Estimates for ideal, clean interfaces

Crystal	Method	Remark	Work of separation [J/m²]
Fm$\bar{3}$m LaMg$_3$(110) on F$\bar{4}$3m InP(110)	estimated r²SCAN+rVV10	this method failed a lab check: work of separation	1.67
Pm$\bar{3}$m ZrRh$_3$(110) on I4$_1$/amd ScVO$_4$(101)	estimated r²SCAN+rVV10	this method failed a lab check: work of separation	2.08
Sc(0001) on top of Mo-terminated SrMoO$_3$(001)	estimated r²SCAN+rVV10	this method has passed no lab check, and failed one on pairs that react	3.42
P6$_3$/mmc Zr(10$\bar{1}$0) on Fm$\bar{3}$m HfC(100)	estimated r²SCAN+rVV10	-	3.29
P4/mmm MnAl(001) on R$\bar{3}$m Sr$_2$NI(11$\bar{2}$0)	estimated r²SCAN+rVV10	this method failed a lab check: work of separation	1.25
P4/mmm NbIr(101) on Pnma SrNbO$_3$(010)	estimated r²SCAN+rVV10	-	2.68
Fd-3m Ge(111) on P63mc CdS(0001)A	estimated r²SCAN+rVV10	-	1.21
P4$_2$/mnm IrO$_2$(100) on Im$\bar{3}$m Cs(110)	estimated r²SCAN+rVV10	-	1.98
P4$_2$/mnm V$_8$N(100) on P4/mmm BaNb$_4$O$_6$(001)	estimated r²SCAN+rVV10	-	2.69
R$\bar{3}$m KErTe$_2$(10$\bar{1}$4) on Pm$\bar{3}$m TlCl(110)	estimated r²SCAN+rVV10	-	0.43
P6$_3$/mmc Cd(10$\bar{1}$1) on I4/m Ti$_5$Te$_4$(110)	estimated r²SCAN+rVV10	-	0.82
I41/amd WB(001) on Immm LiC(101)	estimated r²SCAN+rVV10	this method failed a lab check: work of separation	1.08
Fm$\bar{3}$m CoSi$_2$(110) on Pm$\bar{3}$m VIr$_3$(111)	estimated r²SCAN+rVV10	-	4.69
Pm$\bar{3}$m LaZn(111) on Fm$\bar{3}$m ZrB$_{12}$(111)	estimated r²SCAN+rVV10	-	4.13
Fm$\bar{3}$m Au(110) on R$\bar{3}$c AlF$_3$(01$\bar{1}$2)	estimated r²SCAN+rVV10	this method failed a lab check: work of separation	0.35
Fd-3m MgAl2O4(110) on Fm-3m SrF2(110)	estimated r²SCAN+rVV10	-	1.09
P6/mmm AlB2(0001) on P63/mmc WB2(10-12)	estimated r²SCAN+rVV10	-	3.18
Fm$\bar{3}$m ThP(100) on Fm$\bar{3}$m Al(111)	estimated r²SCAN+rVV10	-	1.35
P6$_3$/mmc Sr(10$\bar{1}$0) on C2/m MgV$_2$O$_6$(10$\bar{1}$)	estimated r²SCAN+rVV10	this method failed a lab check: work of separation	2.44
Rh(111) on MgCO3(10−14) (calcite structure)	estimated r²SCAN+rVV10	this method failed a lab check: a work of adhesion's change between two substrates	0.64
P6$_3$/mmc C(0001) on P$\bar{3}$m1 HfSe$_2$(0001)	estimated r²SCAN+rVV10	this method failed a lab check: work of separation	0.32
P63/mmc C(0001) on Pnma SrCaSn(001)	estimated r²SCAN+rVV10	this method failed a lab check: work of separation	0.57
I4/mmm TaNi$_2$(001) on I$\bar{4}$2d CuInS$_2$(110)	estimated r²SCAN+rVV10	this method failed a lab check: work of separation	2.32
P6/mmm SrPd5(0001) on P4/nmm ThOS(001)	estimated r²SCAN+rVV10	this method failed a lab check: work of separation	1.8